Machine-learning estimates, not calculations

| crystal | theory | remark | work of separation (WoS) [J/m²] |
|---|---|---|---|
| Pnma Co2Si(101) on P-3m1 Ge2Sb2Te5(0001) | estimated r²SCAN+rVV10 | this method failed a lab check: work of separation | 1.71 |